Estimates for ideal, clean interfaces

| Formula | Functional | Remark | Ideal work of separation (W_sep) [J/m²] |
|---|---|---|---|
| Fm-3m La(100) on a P4_32_12 ZnP2(001) substrate | ML-predicted r2SCAN+rVV10 | this method failed a lab check: work of separation | 1.97 |
| P6_3/mmc PdTe(10-10) on a P6_3/mmc Re(10-10) substrate | ML-predicted r2SCAN+rVV10 | - | 2.8 |